Nominal ML-estimated static dielectric constant ε_s of Ba2LaTaO6: 45.1
In what follows, the ML-estimated total thermal conductivity of LiFeSe2 is taken as 2.47 W/(m K).
In contrast, Cs8Pd44 has an ML-estimated formation enthalpy of 0.08 eV atom⁻¹.
Regarding Mn1.2Nb0.8ZrC3, its ML-estimated highest Raman-active frequency is 718 cm-1.
YBeFe3O7 has an ML-estimated enthalpy of formation ΔH_f that is -2.48 eV/at..
-- ML-estimated index of refraction of KSm(WO4)2 is 2.05
The ML-estimated Young's modulus of GaP3 is 75 GPa.
Likewise, Sn0.95Ge0.05S2 possesses an ML-estimated high-frequency relative permittivity of 4.5.